Estimates for ideal, clean interfaces

Calculations on YIr2 (100) on CaHBr (001) with surrogate r²SCAN+rVV10 (remark: this method failed a lab check: work of separation) yield a W_sep of 0.5 J/m2.

Calculations on Ta (100) on Sc2O3 (100) with surrogate r²SCAN+rVV10 (remark: this method failed a lab check: work of separation) yield a W_sep of 1.5 J/m2.

With surrogate r²SCAN+rVV10, we obtain for a film of La (001) on TaSi2 (0001) (C40 type) (remark: this method has passed no lab check, and failed one on pairs that react) a W_sep of 2.8 J/m2.

Calculations on Cr5B3 (001) on HfIr3 (100) with surrogate r²SCAN+rVV10 yield a W_sep of 6.9 J/m2.

With surrogate r²SCAN+rVV10, we obtain for TiO (001) on ZrTe (11-20) a W_sep of 1.8 J/m2.

Calculations on NiSi2 (111) on AlTi4N3 (0001) with surrogate r²SCAN+rVV10 yield a W_sep of 4.1 J/m2.

Calculations on SiSe2 (010) on cubic GeTe (110) with surrogate r²SCAN+rVV10 yield a W_sep of 0.2 J/m2.

Calculations on Sr (10-10) on BeO (10-10) with surrogate r²SCAN+rVV10 (remark: this method failed a lab check: work of separation) yield a W_sep of 0.7 J/m2.

With surrogate r²SCAN+rVV10, we obtain for PaN (100) on AgAlTe2 (110) (remark: this method failed a lab check: work of separation) a W_sep of 1.3 J/m2.

With surrogate r²SCAN+rVV10, we obtain for Ir(111) on Sc-ended ScB2(11−21) (aluminium diboride structure) (remark: this method has passed no lab check, and failed one on pairs that react) a W_sep of 3.4 J/m2.

With surrogate r²SCAN+rVV10, we obtain for NiAs (10-11) on Yb (110) a W_sep of 2.3 J/m2.

Calculations on TiH2 (101) on Ti5Al2C3 (0001) with surrogate r²SCAN+rVV10 yield a W_sep of 3.9 J/m2.